Predictions of a model fitted to DFT for real and hypothetical materials (not simulated directly)

Calculations on orthorhombic SrCaRhAg (Amm2) with ML-r²SCAN yield a bare plasma frequency ω$_{pl}$ of 2.20 eV.
With ML-r2SCAN+rVV10, we obtain for Gd5Zn2O2 (Imma) a bulk modulus K of 74 GPa.
With ML-r2SCAN+rVV10 with HSE06 band edges, we obtain for AuI(001) [P4$_{2}$/ncm] with an YB$_{12}$(111) [Fm$\bar{3}$m] overlayer (remark: this method failed a lab check) a Schottky barrier to the conduction band of 1.98 eV.
With ML-r²SCAN, we obtain for a neutral missing Sb atom (VSb) in cubic Ga$_{4}$Sb$_{3}$N (P$\bar{4}$3m) (Sb-rich limit) a defect formation enthalpy ΔH$_{f}$ of 1.50 eV.
With ML-r2SCAN+rVV10, we obtain for SrZrCl6 (I41/a) an effective mass of a hole (m*$_{h}$) of 4.6 m_e.
Calculations on the β-Al$_{0.25}$In$_{0.25}$Ga$_{1.5}$O$_{3}$/β-(In$_{x}$Ga$_{1-x}$)$_{2}$O$_{3}$ (x = 0.125) heterojunction (substrate: β-AlGaO$_{3}$($\bar{2}$01)) with an ML model of a dielectric-dependent hybrid with spin–orbit coupling (remark: this method failed a lab check) yield an E$_{c}$(second layer) - E$_{c}$(first layer) of -0.16 eV.
Calculations on CaS(100) [Fm$\bar{3}$m] with a Nb(100) [Im$\bar{3}$m] overlayer with ML-r2SCAN+rVV10 with HSE06 band edges (remark: this method failed a lab check) yield a Schottky barrier to the conduction band of 0.32 eV.
With ML-DD-RSH-CAM with spin-orbit coupling, we obtain for cubic magnesium selenide (F$\bar{4}$3m) a predicted bandgap energy of 4.46 eV.
Calculations on cubic La$_{2}$OsZn (Fm$\bar{3}$m) with ML-r2SCAN+rVV10 yield an enthalpy of formation of -0.11 eV per atom.
Calculations on the a-ZrO$_{2}$–V$_{3}$Ta interface with ML-r²SCAN (remark: a learned potential made the glass; this method failed a lab check) yield an effective work function of 3.91 eV.
Calculations on the a-HfSiO$_{4}$–MgSi interface with ML-r²SCAN (remark: a learned potential made the glass; this method failed a lab check) yield an effective work function of 3.70 eV.
With ML-r2SCAN on a learned potential's paths, we obtain for vacancy-mediated Ba self-diffusion in rhombohedral Ba$_{4}$TiO$_{6}$ (R$\bar{3}$c) (ion charge: 2, path: the easiest) a diffusion energy barrier of 1.42 eV.
With ML-r²SCAN, we obtain for orthorhombic Ba$_{5}$Al$_{6}$O$_{14}$ (Cmc2$_{1}$) an effective mass of a hole (m*$_{h}$) of 14.1 m_e.
With ML-r²SCAN, we obtain for tetragonal Ni$_{9}$Ge$_{2}$Sb (101) (P4/mmm) a specific surface energy of 1.85 J m⁻².
Calculations on rhombohedral Ra$_{2}$Sb$_{2}$Te$_{3}$ (R$\bar{3}$m) with ML-r2SCAN+rVV10 yield a bulk modulus K of 27.7 GPa.
With ML-r²SCAN, we obtain for hexagonal Ti$_{3}$V$_{2}$Ge$_{3}$ (21$\bar{3}$0) (P6$_{3}$/mcm) a specific surface energy of 2.17 J m⁻².
With ML-r²SCAN, we obtain for trigonal Sr$_{4}$CuRu$_{2}$ (P$\bar{3}$m1) a G-modulus of 10.7 GPa.
With ML-r2SCAN+rVV10, we obtain for rhombohedral NdMo$_{6}$Te$_{8}$ (R$\bar{3}$) a G-modulus of 32.0 GPa.
Calculations on monoclinic La$_{3}$SbS$_{6}$ (001) (P2$_{1}$) with ML-r²SCAN yield an IP of 5.50 eV.
With ML-r2SCAN+rVV10, we obtain for orthorhombic NaZn$_{3}$AlS$_{5}$ (P2$_{1}$2$_{1}$2$_{1}$) an electron effective mass m* of 0.257 m_e.
Calculations on amorphous Sr50Si33Ta17 oxynitride with 14% N with ML-HSE (remark: a learned potential made the glass) yield a predicted band gap including tail states of 4.34 eV.
Calculations on a-Ga$_{9}$As$_{6}$Se$_{66}$S$_{19}$ with an ML model of a learned potential yield a ρ$_{mass}$ of 3.84 g cm⁻³.
Calculations on the (100) surface of Na2Zn9Au6 (P-1) with ML-r²SCAN yield an electron work function of 3.73 eV.
Calculations on a F interstitial ($\mathrm{F_{i}}$) in β-barium hexafluorozirconate with ML-r2SCAN with HSE06 band edges (remark: further charges may be stable) yield a (+1/0) thermodynamic transition level above the valence band edge of 1.15 eV.